A fitted model's guesses (not first-principles results).

At the ML-DFT-r2SCAN level, tetragonal LuCo4Al8 (space group #139) shows an interband contribution to ε_2 at 1.5 eV of 19.5. According to ML-HSE06+SOC, In0.125Al0.625Ga0.25N/AlGaN (Al fraction 0.5625) on AlN(0001) has a predicted energy gap of Al0.5625Ga0.4375N of 4.56 eV. According to ML-r2SCAN+rVV10, hexagonal GaTeS (space group #187) has an unscreened Drude ħω_p of 4.39 eV. According to ML-r2SCAN+rVV10, rhombohedral MnNb4InO6 (space group #166) has a density of states at the Fermi level of 0.256 per eV per atom.